Approximate values: calculated results with some random noise added.

The value we adopt for the approximate r²SCAN migration barrier (in all three dimensions) of migration of the Mg_Rh–Vac_Rh pair in Rh is about 1.54 eV.
If approximate r²SCAN is used for migration of the Ca_B–Vac_B pair in zinc-blende AsB (q = -4) (remark: The guest and the vacancy have formal charges of one sign, so they may repel, and be kept together only by the definition; The r2SCAN search in 216 sites also met a path whose top is at only about 3.2 eV), the resulting migration barrier (in all three dimensions) is 3.52 eV.
In the approximate r²SCAN description of Be_i migration in ordered ferroelectric Hf0.5Zr0.5O2 (q = +2), the migration barrier (along [1 0 0]) is about 1.0 eV.
For S_i migration in 4H-CSi (q = 0), the approximate r²SCAN migration barrier (within the (0 0 1) plane) is 0.74 eV.
